# Output of a DFT surrogate for known or invented materials (not calculations)

Calculations on GeRuPd [Cmcm] with ML-r²SCAN yield a daylight through a 10 nm film of 22.3 %.